Formula	Space group	Functional	Remark	Result
Cr5Si12Ir3W8	P4/mmm	ML-r2SCAN	-	bare plasma frequency ωpl 2.8 eV
Ca4Cd2Cu18Ru3Rh2	Pm	ML-r2SCAN	-	room-temperature resistivity 30 μΩ·cm
Rh2InGa intermetallic	Fm-3m	ML-r2SCAN	-	room-temperature resistivity 9 μΩ·cm
actinium magnesium selenide (Ac2MgSe4)	I-42d	ML-r2SCAN	-	predicted bandgap energy 2.5 eV
MoRu/amorphous ZrO2 gate stack	-	ML-r2SCAN	a learned potential made the glass	work per unit area to separate the interface without relaxation 2.7 J m-2
glassy lanthanum magnesium tantalum oxide (La0.47Mg0.35Ta0.18O1.505)	-	ML-r2SCAN	a learned potential made the glass	energy of formation per atom -3.2 eV per atom
PbReO4F	C2/m	ML-r2SCAN and r2SCAN+rVV10	-	optical dielectric constant 3.3
Mo3P on ZnS(001)	-	ML-r2SCAN	-	interfacial energy per unit area (γ_int) 1.1 J m-2